A fitted model's guesses for possibly hypothetical materials:

| crystal | space group | theory | remark | result |
|---|---|---|---|---|
| GaAs/In0.1875Ga0.8125As0.625P0.375 on GaP0.5Sb0.5(001) | - | ML-HSE06+SOC | this method failed a lab check | hole barrier from the first layer into the second 0.14 eV |
| rubidium zinc fluoride | P6₃/mmc | ML-HSE06, on the structure from r2SCAN | - | electronic permittivity in HSE06 2.21 |
| film of MoIr₃ on aluminum antimonide (001) | - | ML-r²SCAN | - | interface energy 0.57 J/m² |
| Al0.9375Ga0.0625As0.625P0.375/Si0.375Ge0.625 on InP(001) | - | ML-HSE06+SOC | this method failed a lab check | hole barrier from the first layer into the second -0.88 eV |